{"compound": "yttrium selenide Y₂Se₃", "space_group": "Fddd", "system": "(133) slab", "method": "ML-DFT (r2SCAN)", "ionization energy [eV]": 5.51}
{"compound": "cubic NaCl(100)/grossite CaAl₄O₇(100)", "method": "ML-r2SCAN+rVV10 with HSE06 band edges", "valence offset (film less substrate) [eV]": -0.31}
{"compound": "SiO₂(100) (P4₁2₁2)/cubic TiC(100) interface", "method": "ML-r2SCAN+rVV10", "remark": "this method failed a lab check", "work of separation [J/m²]": 2.15}
{"compound": "copper gallium oxide CuGa₃O₆", "space_group": "R3", "system": "(3-1-21) slab", "method": "ML-r2SCAN+rVV10", "ionization energy [eV]": 6.87}
{"compound": "VPt₃/AlGaN₂(10-10)", "method": "ML-DFT (r2SCAN)", "interface energy [J/m²]": 1.64}
{"compound": "Ta4N3", "space_group": "C2/m", "system": "(100) surface", "method": "ML-RPBE", "adsorption energy of N by RPBE [eV]": -1.40}
{"compound": "orthorhombic LaGaO₃(100) contacted by orthorhombic TiSi(110)", "method": "ML-r2SCAN+rVV10 with HSE06 band edges", "remark": "this method failed a lab check", "electron barrier [eV]": 1.74}
{"compound": "rubidium potassium zinc sulfide RbKZnS₂", "space_group": "Imm2", "method": "ML-r2SCAN+rVV10", "mean electron mass [m_e]": 0.32}
{"compound": "orthorhombic Si₂N₂O(100)/monoclinic BaBiO₃(111)", "method": "ML-r2SCAN+rVV10 with HSE06 band edges", "valence offset (film less substrate) [eV]": -1.70}
{"compound": "Ni2(OH)3Br", "space_group": "C2/m", "method": "ML-r2SCAN+U", "energy of formation [eV/atom]": -1.09}
{"compound": "R-3c LaCuO3(10-14) on Pna21 MgSiN2(010)", "method": "ML-r2SCAN+rVV10 with HSE06 band edges", "remark": "this method failed a lab check", "electron barrier [eV]": 4.18}
{"compound": "amorphous Zn53In30Mo17 oxide", "method": "ML-r2SCAN+rVV10", "remark": "a learned potential made the glass", "density [g/cm³]": 6.20}